Values estimated by a neural network for known or invented materials

* Ta2V3P3O18 (space group C2/c): ML-r²SCAN+U largest gap in the vibrational density of states (VDOS) 170 1/cm
* Ba2Zn6Ni3 (space group P-62m): ML-r2SCAN largest gap in the vibrational density of states (VDOS) 7 1/cm
* CdTlAlSe4 (space group I-4): ML-r²SCAN+rVV10 largest gap in the vibrational density of states (VDOS) 119 1/cm
* SrTiSi3O9 (space group P-6c2): ML-r2SCAN largest gap in the vibrational density of states (VDOS) 113 1/cm
* Mg5SnSb4O17 (space group C2/m): ML-r2SCAN largest gap in the vibrational density of states (VDOS) 9 1/cm
* Sr2CuPd2Bi3 (space group P63/mmc): ML-r2SCAN largest gap in the vibrational density of states (VDOS) 7 1/cm
* Ba2EuMg3Mn4O14 (space group Cmcm): ML-r²SCAN+U largest gap in the vibrational density of states (VDOS) 2 1/cm
* MgIn2 (space group P63/mmc): ML-r2SCAN largest gap in the vibrational density of states (VDOS) 10 1/cm
* SnW(PO4)2 (space group P21/c): ML-r²SCAN+U largest gap in the vibrational density of states (VDOS) 183 1/cm
* Mo2W4O9 (space group R-3c): ML-r2SCAN largest gap in the vibrational density of states (VDOS) 42 1/cm
* LaBiGa2O6 (space group Cmc21): ML-r2SCAN largest gap in the vibrational density of states (VDOS) 4 1/cm
* Nb3Mg (space group Pm-3n): ML-r2SCAN largest gap in the vibrational density of states (VDOS) 31 1/cm
* Sr2O3 (space group R-3c): ML-r2SCAN largest gap in the vibrational density of states (VDOS) 202 1/cm
* Sc2Sn2O7 (space group P1): ML-r2SCAN largest gap in the vibrational density of states (VDOS) 5 1/cm
* K2Ge2TaNbO10 (space group Pc): ML-r²SCAN+U largest gap in the vibrational density of states (VDOS) 80 1/cm
* Mg2O3 (space group Fdd2): ML-r2SCAN largest gap in the vibrational density of states (VDOS) 96 1/cm
* SrPdSi3 (space group I4mm): ML-r2SCAN largest gap in the vibrational density of states (VDOS) 15 1/cm
* Ba2VO4 (space group Imma): ML-r²SCAN+U largest gap in the vibrational density of states (VDOS) 113 1/cm
* HfVO4 (space group C2/m): ML-r²SCAN+U largest gap in the vibrational density of states (VDOS) 50 1/cm
* NaMnAs (space group P4/nmm): ML-r²SCAN+rVV10 largest gap in the vibrational density of states (VDOS) 0 1/cm
* MgFeTi(PO4)3 (space group R3c): ML-r²SCAN+U largest gap in the vibrational density of states (VDOS) 248 1/cm
* Ta3As2PO15 (space group P21/m): ML-r2SCAN largest gap in the vibrational density of states (VDOS) 143 1/cm
* BaAl2Sb2O7 (space group R32): ML-r2SCAN largest gap in the vibrational density of states (VDOS) 184 1/cm
* CaPd2Ge2 (space group I4/mmm): ML-r2SCAN largest gap in the vibrational density of states (VDOS) 14 1/cm
* Sr3Zn5Al2O11 (space group P31m): ML-r2SCAN largest gap in the vibrational density of states (VDOS) 64 1/cm
* TiW7 (space group P4/mmm): ML-r2SCAN largest gap in the vibrational density of states (VDOS) 24 1/cm
* NiP2O6 (space group Pbcn): ML-r²SCAN+U largest gap in the vibrational density of states (VDOS) 110 1/cm
* Ca2ThS6 (space group P42/nmc): ML-r²SCAN+rVV10 largest gap in the vibrational density of states (VDOS) 115 1/cm
* Cs4KTlTi2O7 (space group P21): ML-r²SCAN+U largest gap in the vibrational density of states (VDOS) 163 1/cm
* NiWMoO6 (space group P42nm): ML-r²SCAN+U largest gap in the vibrational density of states (VDOS) 34 1/cm
* MgAs2O4 (space group I41/a): ML-r²SCAN+U largest gap in the vibrational density of states (VDOS) 31 1/cm
* BeGe5P6Pd (space group P21/m): ML-r2SCAN largest gap in the vibrational density of states (VDOS) 41 1/cm